Machine-learning estimates, not calculations

surrogate r²SCAN+rVV10 run on CuAl2(101)/MgSb2O6(100) stack (remark: this method failed a lab check: work of separation) finished: interface separation energy = 2.83 J m⁻²
surrogate r²SCAN+rVV10 run on Cmcm CaAg(111) on Pbcn W2C(111) finished: interface separation energy = 2.56 J m⁻²
surrogate r²SCAN+rVV10 run on Ce(001) on a Ga2O3(0001) (corundum structure) substrate (remark: this method failed a lab check: a work of adhesion's change between two substrates) finished: work of interfacial separation per unit area = 2.61 J m⁻²
surrogate r²SCAN+rVV10 run on Fm-3m Pt(111) on Fd-3m YIr2(100) finished: interface separation energy = 4.03 J m⁻²
surrogate r²SCAN+rVV10 run on Mg2Sn(110)/MgO(100) stack finished: interface separation energy = 0.44 J m⁻²
surrogate r²SCAN+rVV10 run on Pm-3m KMgH3(110) on P42/mnm ZnF2(100) finished: interface separation energy = 1.75 J m⁻²
surrogate r²SCAN+rVV10 run on KBr(110)/ZnWO4(010) stack finished: interface separation energy = 0.41 J m⁻²
surrogate r²SCAN+rVV10 run on TlF3(010)/Li3PO4(100) stack finished: interface separation energy = 0.82 J m⁻²
surrogate r²SCAN+rVV10 run on Ta(110)/ZrN(100) stack finished: interface separation energy = 3.3 J m⁻²
surrogate r²SCAN+rVV10 run on Nb3Sn(100)/Ra(100) stack finished: interface separation energy = 1.61 J m⁻²
surrogate r²SCAN+rVV10 run on TaIr3(110)/MnAs(10-10) stack finished: interface separation energy = 3.75 J m⁻²
surrogate r²SCAN+rVV10 run on Pm-3m SrTl(110) on F-43m ScAuSn(110) (remark: this method failed a lab check: work of separation) finished: interface separation energy = 1.76 J m⁻²